compound & symmetry & case & theory & remark & result \\
\hline
Ni$_{6}$Cu$_{3}$Zn & Cm & - & ML-r2SCAN & - & resistivity–mean free path product along the best axis 8.7 ×10⁻¹⁶ Ω m² \\
BiAs3Se6 & P21/m & interstitial Se, in the growth that favours it most & ML-r2SCAN+rVV10 with HSE06 band edges & further charges may be stable & ΔE$_{f}$(q = +2) with the Fermi energy at the VBM 0.54 eV \\
Rb$_{4}$Pu$_{3}$Sc$_{4}$BiS$_{14}$ & Cm & - & ML-r2SCAN+rVV10 shifted to the HSE06 gap & - & RI (long-wavelength limit) 2.26 \\
CaY3MgSn2Ge2 & P3m1 & - & ML-r2SCAN & - & ε$_{2}$ at 3 eV excluding the intraband (Drude) term 13.7 \\